Task: estimate the ML-r2SCAN+rVV10 result for Pm-3m NdZn(110) on Pnma Ca2SiO4(100).
Answer: d_min (film–substrate) 2.38 Å

Q: What does ML-r2SCAN+rVV10 give for CuAl2(101) (I4/mcm) grown on PtSb(10-11) (P63/mmc), coincidence cell 3?
A: The d_min (film–substrate) is 2.38 Å.

Q: What does ML-r2SCAN+rVV10 give for SrMg2Bi2(10-11) (P-3m1) grown on BaAgSb(10-12) (P63/mmc)?
A: The d_min (film–substrate) is 2.80 Å.

Task: estimate the ML-r2SCAN+rVV10 result for Fddd Sc2Se3(001) on Pnma BaI2(101).
Answer: d_min (film–substrate) 2.87 Å

Q: What does ML-r2SCAN+rVV10 give for Al(100) (Fm-3m) grown on Bi2Se3(0001) (R-3m)?
A: The d_min (film–substrate) is 2.67 Å.

Task: estimate the ML-r2SCAN+rVV10 result for Nb(110) (Im-3m) grown on BaTe3(001) (P-421m).
Answer: d_min (film–substrate) 2.71 Å

Q: What does ML-r2SCAN+rVV10 give for Mg(0001) (P63/mmc) grown on Nb6C5(021) (C2/m)?
A: The d_min (film–substrate) is 2.20 Å.

Q: What does ML-r2SCAN+rVV10 give for BaTiO3(110) (P4mm) grown on La3TaO7(001) (Cmcm), coincidence cell 2?
A: The d_min (film–substrate) is 2.02 Å.

Q: What does ML-r2SCAN+rVV10 give for P6/mmm VB2(10-11) on P63/mmc Ti(0001)?
A: The d_min (film–substrate) is 2.20 Å.

Task: estimate the ML-r2SCAN+rVV10 result for ZrO2(001) (P42/nmc) grown on NaI(100) (Fm-3m).
Answer: d_min (film–substrate) 2.36 Å

Q: What does ML-r2SCAN+rVV10 give for Sb2Te(0001) (P-3m1) grown on NbSi2(001) (Fddd)?
A: The d_min (film–substrate) is 2.66 Å.

Task: estimate the ML-r2SCAN+rVV10 result for C2/m Al2O3(100) on Pnma YCuS2(001), fit 2.
Answer: d_min (film–substrate) 2.37 Å